{"compound": "CrGdGe3", "space_group": "I4mm, no. 107", "method": "ML-r²SCAN", "elastic modulus (E) [GPa]": 104}
{"compound": "Al4Au2Sr3", "space_group": "R-3m, no. 166", "method": "ML-r²SCAN", "average volume per atom [Å^3/atom]": 24.8}